Estimated by a model fitted to DFT

Hf0.5Zr0.5O2 in hafnia's polar orthorhombic form, with Hf and Zr in alternate (001) planes, 1NN complex of the Mn-on-Hf substitution with Sr at a site normally held by Zr by surrogate HSE06 (remark: shallow levels aren't counted) → -1/-2 level, VBM-referenced 1.51 eV
wurtzite AlN, complex of the Y-on-Al substitution and the C-on-Al substitution at nearest-neighbour separation by ML-HSE06 → binding energy evaluated at the conduction band's bottom 1.1 eV
tungstenite (WS2) (P63/mmc), Se_S substitutional defect paired with Mg substituting for W at nearest-neighbour distance by ML-estimated HSE06 → binding energy for E_F pinned at the valence band's top 0.33 eV
wurtzite GaN, Sr_Ga–V_Ga complex carrying total charge -4 by surrogate r2SCAN → migration barrier 2.58 eV
InGaZnO4 (P2/m), Lu interstitial in the +3 charge state, ordered crystalline by estimated HSE06 → migration barrier 1.53 eV
HfO2 (Pca21), nearest-neighbour configuration of Ti substituting for Hf and a single Be atom replacing Hf by ML-estimated HSE06 (remark: shallow levels aren't counted) → CBM-referenced depth of ε(-2/-3) 1.92 eV
c-Si, interstitial Na next to an O interstitial by estimated HSE06 → binding energy (positive if they attract) (Na_i(+1) + O_i(0) → Na_i–O_i(+1)) 0.35 eV
zinc-blende GaAs, Ca on Ga's site next to Na on Ga's site by surrogate HSE06 (remark: shallow levels aren't counted) → ε(-1/-2) referenced to the valence band edge 0.46 eV
monoclinic ZrO2, substitutional Nb on the Zr site in the first coordination shell of substitutional P on the Zr site by surrogate HSE06 → reaction energy gain for Nb_Zr(0) + P_Zr(+1) → Nb_Zr–P_Zr(+1) 0.15 eV
c-In2O3, F interstitial adjacent to a vacancy on the O sublattice by ML-estimated HSE06 (remark: shallow levels aren't counted) → location of ε(+2/+1) above the valence band edge 0.15 eV
rutile GeO2, antimony at a germanium site next to a Co_i interstitial by ML-HSE06 → charge-conserving binding energy for Sb_Ge(+1) + Co_i(+1) + e⁻ → Sb_Ge–Co_i(+1) -0.26 eV
zinc-blende GaP, complex of a C_P substitution and a missing gallium atom by estimated HSE06 → stabilization energy of the pair in C_P(-1) + v_Ga(-3) → C_P–v_Ga(-4) -1.59 eV
bulk 2H-molybdenum disulfide, interstitial vanadium diffusion, q=+1 by surrogate r²SCAN → migration barrier 1.14 eV
β-Si3N4, Se-on-N substitution in the first coordination shell of Sc on the Si sublattice by ML-predicted HSE06 → binding energy (positive if they attract) (Sc_Si(0) + Se_N(+1) → Sc_Si–Se_N(+1)) 0.68 eV
InGaAs2 (P-4m2), interstitial Re diffusion, ordered zinc-blende, charge +2 by ML-estimated HSE06 → migration barrier 0.93 eV
germanium, nearest-neighbour pair of interstitial Be and Bi on the Ge sublattice by surrogate HSE06 → binding energy associated with Bi_Ge(+1) + Be_i(0) → Bi_Ge–Be_i(+1) 0.44 eV
BeO (P63mc), vacancy-mediated lanthanum diffusion, wurtzite, on Be's site, paired with a vacancy of Be, charge -1 by ML-r2SCAN → migration barrier 2.59 eV
h-BN (P63/mmc), Cu occupying one B site paired with the Ba_B substitutional defect at nearest-neighbour distance by ML-estimated HSE06 (remark: shallow levels aren't counted) → depth of the -1/-2 level below the CBM 2.21 eV
4H-SiC, Zn occupying one C site as a nearest neighbour of the N interstitial by ML-estimated HSE06 → complex binding energy, Zn_C(-1) + N_i(0) → Zn_C–N_i(-1) 1.48 eV
fluorite CaF2, nearest-neighbour pair of Cd occupying one Ca site and Y substituting for Ca by ML-estimated HSE06 → defect-pair binding energy for Cd_Ca(+1) + Y_Ca(+1) → Cd_Ca–Y_Ca(+2) -0.17 eV
zinc-blende GaSb (F-43m), nearest-neighbor pair of a N atom at an interstitial site and a Si_Ga substitution by ML-predicted HSE06 → binding energy (positive if they attract) (Fermi level at mid-gap) 0.71 eV
zinc-blende ZnTe, nearest-neighbour configuration of one La atom in place of a host Zn atom and a single Ni interstitial by estimated HSE06 → association energy for La_Zn(+1) + Ni_i(+1) → La_Zn–Ni_i(+2) -0.21 eV
LaAlO3 (R-3c), interstitial Co atom with charge +3, rhombohedral by ML-predicted r2SCAN → migration barrier 2.56 eV
ZrSiO4 (I41/amd), I hopping via vacancies, zircon-type, on O's site, paired with a vacancy of O, charge +1 by ML-predicted HSE06 → rate-limiting migration barrier 4.19 eV